Note: every value here is a machine-learned estimate of the named method's result; none was calculated or measured. Some random noise has been added.

Surrogate r2SCAN meta-GGA separation energy per unit area (after relaxation, impurity kept on the side that minimizes the energy) for Au(001) on caesium chloride-type RuSi(110) with C at a dose of 1.1e15 cm^-2 between them (remark: not checked against measurements): about 1.00 J/m2.
When a complex of cadmium substituting for silicon and an interstitial zinc atom in quartz (SiO2) (P3_221) is treated with surrogate HSE06 hybrid DFT, the pair binding energy for neutral pair from neutral constituents (positive if bound) is 7.3 eV.
The surrogate r2SCAN meta-GGA prediction for the interface segregation energy (referenced to the dopant inside the semiconductor, negative if the best interface site attracts it) of Mg substituting for Si at the plane of contact between RhSb and Si(001) (remark: an idealized interface) is -3.0 eV.
The predicted complex binding energy (energy cost of separating the pair) for neutral pair from neutral constituents for the Ru-Na pair (Ru<sub>i</sub>–Na<sub>i</sub>) in zinc-blende Si<sub>0.5</sub>Ge<sub>0.5</sub> (F-43m, No. 216, alloy in an ordered configuration), using surrogate HSE06 hybrid DFT, is 1.2 eV.
[surrogate r2SCAN meta-GGA] The relaxed separation work for a layer of Pt(111) on a substrate of rhombohedral oxyfluoride-type YOF(0001) with H at an areal density of 3.5 nm^-2 sandwiched between them (remark: not checked against measurements) is 0.17 J/m2.
When interstitial Au next to interstitial O in rutile SnO2 (P42/mnm) is treated with surrogate HSE06 hybrid DFT, the binding energy (positive if they attract) (between neutral defects) is about 0.6 eV.
The work of separation after relaxation obtained with surrogate r2SCAN meta-GGA for RuAl(110) on MnP-type NiGe(011) with H at a coverage of 0.86 ML where the two meet (remark: not checked against measurements) is 1.2 J/m2.
Checked the surrogate HSE06 hybrid DFT pairing energy (neutral pair from neutral constituents, positive if bound) for a vacancy of C next to Zr on Si's site in 4H-SiC (P63mc) and got 1.78 eV.
The interfacial segregation energy that surrogate r2SCAN meta-GGA assigns to an extra Hf atom between lattice sites at the Mo<sub>3</sub>Si/SiGe(110) interface (remark: an idealized interface) is -2.71 eV.
Question: For a vacancy with four Se on neighbouring lattice sites in diamond-cubic Ge with an extra Pt atom between lattice sites attached (remark: all defects neutral), what is the interstitial trapping energy in surrogate HSE06 hybrid DFT? Answer: 1.65 eV.
